HoTi31C31H (Cm) by ML-DFT (r2SCAN) => Fermi-level density of states 0.150 per eV per atom